Estimates from a network trained on simulations for possibly hypothetical materials (not calculations)

ML-r²SCAN with HSE06's shift run on amorphous GeSbSe (atomic ratio Ge:Sb:Se = 19:15:66) (remark: a learned potential made the glass; this method failed a lab check) finished: estimated Tauc gap energy E_T = 1.68 eV